BaMnSe4Sr2 in Cmcm / ML-r2SCAN+rVV10 / density 4.7 g/cm³
Au3CaPt2 in Pn-3m / ML-DFT-r2SCAN / elastic constant (C12) 120 GPa
ZnTe8PdW4 in Fdd2 / ML-r2SCAN+rVV10 shifted to the HSE06 gap / direct absorption at 589 nm 26 per μm
CoGeMn in Pnma, point defect V_Ge⁰, at the Ge-rich extreme / ML-DFT-r2SCAN / unrelaxed formation energy 2.8 eV
IrCu2Zn2 in C2/c / ML-DFT-PBEsol / density 12 g/cm³
C2H7Cs2NO13Sn2 in P-1 / ML-r2SCAN+U+rVV10 shifted to the HSE06 gap / onset of direct absorption at 10 per μm 6.3 eV
WP2 (010) on BaMg2Bi2 (0001), lattice match 2 / ML-r2SCAN+rVV10 / interface dipole 1.3 eV
EuFr3O6Sb2 in P-421m / ML-DFT-r2SCAN / magnetisation 0.26 T